# Approximate values from a learned model for possibly hypothetical materials (not first-principles results)

ML-r2SCAN run on NaLi3Ga3BH4S4 (P21/m) (remark: without LO-TO splitting) finished: highest zone-center phonon frequency = 2261 cm-1
ML-r2SCAN+rVV10 run on Al(001) on top of Nb₂O₅(110) (remark: this method failed a lab check) finished: work of separation = 1.14 J/m²